Estimates for ideal, clean interfaces

| Formula | Theory | Work of separation [J/m²] |
|---|---|---|
| B2 TbMg (111) grown on tetragonal TiGa3 (001) | surrogate r2SCAN+rVV10 | 2.7 |